A fitted model's guesses for known or invented materials.

With ML-r2SCAN+rVV10, we obtain for DyRbS$_{2}$ (#166) a longitudinal speed of sound of 4.3 km s⁻¹.
With ML-r²SCAN, we obtain for C$_{3}$H$_{9}$AlO$_{9}$ (#148) a longitudinal speed of sound of 5.0 km s⁻¹.